Machine-learning estimates, not calculations

ML-predicted r²SCAN+rVV10 predicts that an orthorhombic SrZrO3(010)/cubic CaS(100) junction has an interface separation energy of 1.73 J m⁻².